Estimated by a model fitted to DFT

estimated hybrid DFT (HSE06) run on monoclinic hafnium dioxide (#14), Lu–N complex (Lu_Hf–N_O) finished: complex binding energy for Lu_Hf^1- + N_O^5+ -> (Lu_Hf-N_O)^4+ (> 0 is attractive) = 1.4 eV
estimated hybrid DFT (HSE06) run on zinc-blende SiGe (F-43m), S on Si's site next to interstitial vanadium (V, which isn't a vacancy), an ordered alloy finished: complex binding energy for S_Si^0 + vanadium_i^1+ -> (S_Si-vanadium_i)^1+ (> 0 is attractive) = 1.04 eV
ML-predicted hybrid DFT (HSE06) run on calcium fluoride (#225), Li–Sc complex (Li_Ca–Sc_Ca) finished: complex binding energy for Li_Ca^1- + Sc_Ca^0 -> (Li_Ca-Sc_Ca)^1- (> 0 is attractive) = 0.16 eV
ML-estimated hybrid DFT (HSE06) run on rhombohedral lanthanum aluminum oxide, Sb–Si complex (Sb_La–Si_La) finished: complex binding energy for Sb_La^0 + Si_La^1- -> (Sb_La-Si_La)^1- (> 0 is attractive) = 1 eV
ML-predicted hybrid DFT (HSE06) run on bixbyite yttrium(III) oxide, C–Sn complex (C_Y–Sn_Y) finished: complex binding energy for C_Y^2+ + Sn_Y^1+ -> (C_Y-Sn_Y)^3+ (> 0 is attractive) = 0.49 eV
ML-hybrid DFT (HSE06) run on 4H-SiC (P63mc), Ag on C's site next to Zn on C's site finished: complex binding energy for Ag_C^1+ + Zn_C^0 -> (Ag_C-Zn_C)^1+ (> 0 is attractive) = 1.82 eV
surrogate hybrid DFT (HSE06) run on aluminum nitride, Hf–Al complex (Hf_Al–Al_i) finished: complex binding energy for Hf_Al^1+ + Al_i^3+ -> (Hf_Al-Al_i)^4+ (> 0 is attractive) = -1.35 eV
ML-predicted hybrid DFT (HSE06) run on rutile stannic oxide (#136), Zn–Mn complex (Zn_Sn–Mn_i) finished: complex binding energy for neutral pair from neutral constituents (> 0 is attractive) = 5.39 eV